crystal  functional  remark  electron barrier from the first layer into the second [eV]
junction between PbZrxSn1−xO3 (x = 0.75) and BaxSr1−xZrO3 (x = 0.5), strained to PbZr0.75Sn0.25O3 (001)  an ML model of a dielectric-dependent hybrid + spin-orbit coupling  this method failed a lab check  0.87
junction between NaNbO3 and SrGeO3, strained to La0.5Y0.5Al0.5Lu0.5O3 (001)  an ML model of a dielectric-dependent hybrid + spin-orbit coupling  this method failed a lab check  -0.86
junction between β-Al0.75In0.5Ga0.75O3 and β-Sc2O3, strained to β-Al0.75In0.5Ga0.75O3 (010)  an ML model of a dielectric-dependent hybrid + spin-orbit coupling  this method failed a lab check  1.37
β-Al0.25Ga1.75O3/β-Al0.75In0.5Ga0.75O3 on β-Al0.25In0.25Ga1.5O3(010)  an ML model of a dielectric-dependent hybrid + spin-orbit coupling  this method failed a lab check  -0.22
β-Al1.25In0.5Ga0.25O3/β-Ga2O3 on β-Al0.25Ga1.75O3(−201)  an ML model of a dielectric-dependent hybrid + spin-orbit coupling  this method failed a lab check  -0.59
junction between β-(InxGa1−x)2O3 (x = 0.25) and β-(AlxGa1−x)2O3 (x = 0.75), strained to β-Ga2O3 (001)  an ML model of a dielectric-dependent hybrid + spin-orbit coupling  this method failed a lab check  1.58
β-Al0.25In0.5Ga1.25O3/β-Ga2O3 on β-Al0.25In0.25Ga1.5O3(010)  an ML model of a dielectric-dependent hybrid + spin-orbit coupling  this method failed a lab check  0.25
junction between NaNbO3 and SrTiO3, strained to Na0.5Ag0.5SbO3 (001)  an ML model of a dielectric-dependent hybrid + spin-orbit coupling  this method failed a lab check  0.37
junction between NaTaO3 and Sr0.5Pb0.5Zr0.25Sn0.75O3, strained to PrScO3 (001)  an ML model of a dielectric-dependent hybrid + spin-orbit coupling  this method failed a lab check  0.88
junction between β-(InxGa1−x)2O3 (x = 0.125) and β-(InxGa1−x)2O3 (x = 0.25), strained to β-Al1.25Ga0.75O3 (−201)  an ML model of a dielectric-dependent hybrid + spin-orbit coupling  this method failed a lab check  -0.17
junction between BaxSr1−xHfO3 (x = 0.5) and BaTiO3, strained to BiScO3 (001)  an ML model of a dielectric-dependent hybrid + spin-orbit coupling  this method failed a lab check  -2.06
junction between Ba0.5Ca0.5Hf0.25Sn0.75O3 and BiScO3, strained to SrHf0.5Sn0.5O3 (001)  an ML model of a dielectric-dependent hybrid + spin-orbit coupling  this method failed a lab check  -0.09
junction between CaSnxGe1−xO3 (x = 0.75) and LaAlxIn1−xO3 (x = 0.5), strained to LaAl0.5In0.5O3 (001)  an ML model of a dielectric-dependent hybrid + spin-orbit coupling  this method failed a lab check  2.28
junction between NaSbO3 and PbZrxHf1−xO3 (x = 0.5), strained to BaTiO3 (001)  an ML model of a dielectric-dependent hybrid + spin-orbit coupling  this method failed a lab check  1.68
β-Al0.25In0.5Ga1.25O3/β-Al0.75Ga1.25O3 on β-In0.5Ga1.5O3(−201)  an ML model of a dielectric-dependent hybrid + spin-orbit coupling  this method failed a lab check  0.39
junction between K0.5Ag0.5Ta0.75Nb0.25O3 and Sr0.5Pb0.5Zr0.75Ti0.25O3, strained to SrTiO3 (001)  an ML model of a dielectric-dependent hybrid + spin-orbit coupling  this method failed a lab check  0.92